Output of a DFT surrogate for real and hypothetical materials

* BaOs3O3 (P63/m): ML-r2SCAN+rVV10 colour CIELAB (L*) 66.0
* Ba3Sb6Te2Pd13Ru6 (P-3m1): ML-DFT-r2SCAN transverse sound speed 1.84 km/s
* Sc2Mn4Ga4Rh (Cmcm): ML-DFT-r2SCAN largest spin moment within a sphere 3.59 μB
* Nb3MnC (Cmcm): ML-DFT-r2SCAN states at the Fermi level 0.579 per eV per atom
* N3Ni12Si (R3): ML-DFT-r2SCAN states at Fermi level 0.69 per eV per atom
* Ba6Te5S (C2/m): ML-r2SCAN+rVV10 estimated least direct gap slope with log volume 2.02 eV
* AgZnInTe3 (Cm), point defect F_{Te}, growth conditions most conducive to defect formation: ML-r2SCAN+rVV10 with HSE06 band edges (remark: further charges may be stable) formation energy with Fermi level at valence band top (charge +1) 1.20 eV
* Hg0.6875Zn0.1875Cd0.125S0.0625Te0.9375/MgSe1−xTex (x = 0.6875) heterojunction, pseudomorphic on CdTe(001): ML-HSE06+SOC estimated second layer's gap 2.61 eV
* IrRh2Pd (P4/mmm): ML-DFT-r2SCAN interband ε2 (1 eV) 85
* Sr3O4Cl (Cmcm): ML-DFT-r2SCAN Young's modulus 64 GPa
* RbBa2Cr2H11 (I4/mmm): ML-r2SCAN shifted to the HSE06 gap refractive index at 589 nm (across c) 1.87
* Au7Zn2Al2 (Imm2): ML-DFT-r2SCAN reflectance (633 nm) 74.4 %
* MgCr3N (C222): ML-DFT-r2SCAN vibrational free energy (600 K) -77 meV/atom
* NbNi2Zn2 (Cmmm): ML-DFT-r2SCAN wavelength (dip in reflectance) 443 nm
* FeVAu (P4/nmm): ML-DFT-r2SCAN permittivity at 633 nm (ε2) 26.1
* CaCuGe (P-6m2): ML-DFT-r2SCAN reflectance (550 nm) 57.6 %
* Ba2LaZrO6 (C2/m): ML-DFT-r2SCAN states at Fermi level 0.71 per eV per atom
* ZnGeAsP (Cc): ML-DFT-r2SCAN Young's modulus 124 GPa
* Cd(0001)/Ti-ended Ti2SC(0001): ML-r2SCAN+rVV10 (remark: this method failed a lab check) contact angle 0 degrees
* Ca8Pt2Ge (R3): ML-DFT-r2SCAN magnetic moment 0.040 μB per atom
* MoRh4Pt2 (P1): ML-DFT-r2SCAN Debye temperature 411 K
* Zr2PdCu (Amm2): ML-DFT-r2SCAN resistivity times mean free path 16.8 ×10⁻¹⁶ Ω m²
* C22H30MgO10 (P-1): ML-r2SCAN+SOC valence spin splitting 0.00 meV
* Mg2NiAu (P4/mmm): ML-DFT-r2SCAN interband ε2 (1 eV) 26.8